## non-crystalline Ge–Sb–Se–S (5 at.% Ge, 28 at.% Sb, 32 at.% Se and 35 at.% S)
ML-r2SCAN+rVV10 results
remark: a learned potential made the glass
density ρ: 4.30 g/cm³

## amorphous Si53Mg47 oxynitride with 52% N
ML-r2SCAN+rVV10 results
remark: a learned potential made the glass
density ρ: 2.89 g/cm³

## non-crystalline Fe–Ir–B (41 at.% Fe, 15 at.% Ir and 44 at.% B)
ML-r2SCAN results
remark: a learned potential made the glass
density ρ: 9.56 g/cm³

## non-crystalline InZnAlGaO$_{x}$ (In:Zn:Al:Ga = 79:13:4:4)
ML-r2SCAN+rVV10 results
remark: a learned potential made the glass
density ρ: 6.59 g/cm³